Task: estimate the ML-r2SCAN+U result for triclinic BaCoC2O6 (P-1, #2).
Answer: universal anisotropic index 3.4

Q: What does ML-r2SCAN meta-GGA give for hexagonal Sn3K5F (P-6m2, #187)?
A: The universal anisotropic index is 0.208.

Q: What does ML-r2SCAN meta-GGA give for TaRuIrCa (F-43m)?
A: The universal anisotropic index is 0.146.

Q: What does ML-r2SCAN meta-GGA give for monoclinic Ga2Sc2MgCuO8 (Pm, #6)?
A: The universal anisotropic index is 0.53.

Q: What does ML-r2SCAN+U give for monoclinic Rh4Ba3O9 (C2, #5)?
A: The universal anisotropic index is 1.16.

Q: What does ML-r2SCAN+U give for monoclinic CrAgBr4 (P21/c, #14)?
A: The universal anisotropic index is 1.25.

Task: estimate the ML-r2SCAN meta-GGA result for tetragonal AuSnNi4Co2Y4 (P4/mmm, #123).
Answer: universal anisotropic index 0.35

Q: What does ML-r2SCAN meta-GGA give for Hf15Mn18Co3Ni2 (P3)?
A: The universal anisotropic index is 0.076.

Q: What does ML-r2SCAN meta-GGA give for orthorhombic Mg2GdSe4 (Pbam, #55)?
A: The universal anisotropic index is 0.39.

Task: estimate the ML-r2SCAN meta-GGA result for Hf2CuMg3 (R-3m).
Answer: universal anisotropic index 0.061

Task: estimate the ML-r2SCAN+rVV10 result for orthorhombic CdSmKSe3 (Cmcm, #63).
Answer: universal anisotropic index 1.92

Q: What does ML-r2SCAN meta-GGA give for monoclinic Pt3ZnSc6K2O18 (P21, #4)?
A: The universal anisotropic index is 0.82.

Q: What does ML-r2SCAN meta-GGA give for Pd4Ga3Ge (R3)?
A: The universal anisotropic index is 0.064.

Task: estimate the ML-r2SCAN+U result for orthorhombic RhFeSr3O6 (Fmm2, #42).
Answer: universal anisotropic index 0.31

Q: What does ML-r2SCAN meta-GGA give for rhombohedral NiRh2Au (R-3m, #166)?
A: The universal anisotropic index is 0.76.

Q: What does ML-r2SCAN meta-GGA give for monoclinic monocalcium gallate (CaGa2O4) (C2/c, #15)?
A: The universal anisotropic index is 0.84.

Task: estimate the ML-r2SCAN+U result for monoclinic CoZn3Si3F20 (P21/c, #14).
Answer: universal anisotropic index 0.88

Q: What does ML-r2SCAN meta-GGA give for monoclinic V3Ca2Sr4O12F3 (C2/c, #15)?
A: The universal anisotropic index is 0.235.

Task: estimate the ML-r2SCAN meta-GGA result for MgMnIn8O2 (P-3m1).
Answer: universal anisotropic index 0.67

Task: estimate the ML-r2SCAN meta-GGA result for monoclinic Ni8FeIn7Sm8 (P21/c, #14).
Answer: universal anisotropic index 0.78

Task: estimate the ML-r2SCAN meta-GGA result for orthorhombic As3O7F (Cmmm, #65).
Answer: universal anisotropic index 1.33

Q: What does ML-r2SCAN meta-GGA give for Cs2Ti9In2Mo6C20 (P63mc)?
A: The universal anisotropic index is 3.3.

Q: What does ML-r2SCAN+rVV10 give for rhombohedral As8Se9 (R-3m, #166)?
A: The universal anisotropic index is 2.45.

Q: What does ML-r2SCAN+U give for trigonal SnCrSbO6 (P-31c, #163)?
A: The universal anisotropic index is 0.259.

Task: estimate the ML-r2SCAN+U result for monoclinic FeMgPtBiO6 (Pc, #7).
Answer: universal anisotropic index 0.33

Q: What does ML-r2SCAN meta-GGA give for tetragonal Rh5Nb4V (P4/mmm, #123)?
A: The universal anisotropic index is 1.25.

Q: What does ML-r2SCAN+rVV10 give for Tm6As2Te3S (C2/m)?
A: The universal anisotropic index is 0.90.

Task: estimate the ML-r2SCAN meta-GGA result for orthorhombic HgSO3 (Pnma, #62).
Answer: universal anisotropic index 1.74

Q: What does ML-r2SCAN meta-GGA give for LaTaPd2Sn2 (Pmn21)?
A: The universal anisotropic index is 0.149.

Task: estimate the ML-r2SCAN meta-GGA result for tetragonal CuZr2Hf (P4/mmm, #123).
Answer: universal anisotropic index 0.49

Task: estimate the ML-r2SCAN meta-GGA result for cubic Al21Mn2C6 (Fm-3m, #225).
Answer: universal anisotropic index 0.050

Task: estimate the ML-r2SCAN meta-GGA result for tetragonal AlLiGe (P4/nmm, #129).
Answer: universal anisotropic index 0.265